compound, symmetry, case, functional, remark, result
Ag2MgSiSe3S, "Cm, monoclinic", strontium at the silver position (SrAg), ML-r²SCAN with HSE06 band edges, further charges may be stable, (0/+1) thermodynamic transition level above the valence band edge 1.87 eV
Cmcm V2B3(010) on R-3m CuAlO2(01-12), -, -, ML-r²SCAN+rVV10 with HSE06 band edges, this method failed a lab check, n-type Schottky barrier height 1.35 eV
AsSbS glass (atomic ratio As:Sb:S = 26:10:64), -, -, ML-r²SCAN+rVV10, a learned potential made the glass, mass per unit volume 3.24 g/cm3
YIrSi11, "C2/m, monoclinic", -, ML-r²SCAN, -, Drude plasma frequency 2.73 eV